Machine-learning estimates for possibly hypothetical materials (not simulated directly):

[ML-r2SCAN+rVV10] NiAl (110)/1L-PtSe2 contact: unrelaxed work of separation = 1.09 J/m²
[ML-r2SCAN+rVV10] Rb2AgAs in Cmme, (001) surface: ionization potential = 1.99 eV
[ML-DFT-r2SCAN] Sr2Pt3ZnGa4 in P2, monoclinic: plasma frequency = 4.28 eV
[ML-r2SCAN+rVV10] a-Ni7As93 (at.%) (remark: a learned potential made the glass): density = 4.91 g/cm³
[ML-DFT-r2SCAN] DyAgSn2 in C2/m: shear modulus = 29.1 GPa
[ML-HSE06 + spin-orbit coupling] In0.1875Al0.5625Ga0.25Sb–InSb0.125As0.875 heterointerface, pseudomorphic on In0.25Al0.75Sb(001) (remark: this method failed a lab check): hole barrier from the first layer into the second = 0.14 eV
[ML-r2SCAN+rVV10] I4/mmm Ca4As2O(001) on Pnma Ca2SiO4(100) (remark: this method failed a lab check): work of separation = 1.20 J/m²
[ML-r2SCAN+rVV10] Fd-3m ZnAl2O4 (110) covered by P4/mbm YB4 (001) (remark: this method failed a lab check): work of separation = 2.52 J/m²
[ML-DFT-r2SCAN] I in the Cu matrix (T = 850 K): free energy of segregation to grain boundaries = -1.26 eV
[ML-r2SCAN+U] CoV(PO4)2F2 in P-1, triclinic, at 300 K: isotopically pure lattice thermal conductivity = 5.8 W/(m K)
[ML-r2SCAN+rVV10 with HSE06 band edges] Pnma Co2Si (001)/R32 Ga7Te10 (01-12) (remark: this method failed a lab check): electron barrier = 0.91 eV
[ML-DFT-r2SCAN] AgRhTeO6 in P-3, trigonal: plasma frequency = 0.99 eV
[ML-DFT-r2SCAN] a-SiO2/a-HfO2 interface with Ac–Dy oxide interlayer (cation ratio 75:25) (remark: a learned potential made the glass; this method failed a lab check; the HfO2 is largely crystalline): threshold shift = -0.549 V
[ML-DFT-r2SCAN] niobium, dilute Co solute: heat of solution from its element = 0.27 eV
[ML-DFT-r2SCAN] scandium in P6/mmm, hexagonal, dilute Rh solute: heat of solution from its element = -1.32 eV
[ML-DFT-r2SCAN] Rh deposited on CdZnTe2 (001): interface energy = 0.79 J/m²
[ML-DFT-r2SCAN] Er3Si5 on BeTe(001): interface energy = -0.03 J/m²
[ML-r2SCAN+rVV10] La8C8Se3S in Imma, orthorhombic: bulk modulus = 80 GPa
[ML-r2SCAN+rVV10] P-3m1 Er2O2Se(0001) on P42/mnm SnO2(100) (remark: this method failed a lab check): work of separation = 1.44 J/m²
[ML-DFT-r2SCAN] Pd2Ge in I4/mmm, Pd and Ge on each other's sites, charge: 0: energy to exchange two nearby atoms = 2.38 eV
[ML-r2SCAN+rVV10] C10H5ClO3 in P-1, triclinic: formation energy = -0.23 eV per atom
[ML-DFT-HSE06] phosphoryl fluoride(010) in P-1, triclinic, from the bulk band edges: ionization potential = 10.19 eV
[ML-HSE06 + spin-orbit coupling] Al0.375Ga0.625As0.5625Sb0.4375/In0.5Ga0.5As0.875Sb0.125 on Al0.625Ga0.375Sb(001) (remark: this method failed a lab check): electron barrier from the first layer into the second = -0.65 eV
[ML-DFT-r2SCAN] RuSc on amorphous SiO2 (remark: a learned potential made the glass): unrelaxed work of separation = 2.63 J/m²
[ML-DFT-r2SCAN] Ba3(VO4)2 in R-3m, (0001) surface: ionization potential = 4.60 eV
[ML-r2SCAN+rVV10] CuInHfS3 in Cmcm, orthorhombic: bulk modulus = 47.9 GPa
[ML-r2SCAN+rVV10 with HSE06 band edges] Pm-3m SrTiO3 (100)/P4_2/mnm Bi2MgO6 (110): valence offset (film less substrate) = 0.53 eV
[ML-DFT-HSE06] CoClO2F2 in P2/m: electronic permittivity = 2.70
[ML-r2SCAN+rVV10] Ir (001) on a Sr2TiO4 (001) substrate (remark: this method failed a lab check): work of separation = 1.46 J/m²
[ML-DFT-r2SCAN] Sb in the Ti matrix (T = 400 K): free energy of segregation to grain boundaries = -0.33 eV
[ML-r2SCAN+rVV10 with HSE06 band edges] P-3m1 TiTe2 (0001)/P2_12_12_1 As2O5 (101) (remark: this method failed a lab check): electron barrier = 0.74 eV
[ML-r2SCAN with HSE06 band edges] YB2 deposited on Si (110), with segregated Ba (remark: this method failed a lab check): electron barrier = 0.48 eV